compound; method; result
cubic BaF2(111)/rhombohedral ZnGeO3(0001) heterojunction; ML-r2SCAN+rVV10 with HSE06 band edges; valence-band edge of BaF2 above that of ZnGeO3 -2.0 eV
orthorhombic FeP2(001)/monoclinic Nb2O5(100) heterojunction, coincidence cell 2; ML-r2SCAN+rVV10 with HSE06 band edges; valence-band edge of FeP2 above that of Nb2O5 2.8 eV
tetragonal YPO4(110)/anti-Ruddlesden-Popper Ca4P2O(110) heterojunction; ML-r2SCAN+rVV10 with HSE06 band edges; valence-band edge of YPO4 above that of Ca4P2O -5.3 eV
TiO2(110) (P42/mnm)/tetragonal AgYTe2(100) heterojunction; ML-r2SCAN+rVV10 with HSE06 band edges; valence-band edge of TiO2 above that of AgYTe2 -2.8 eV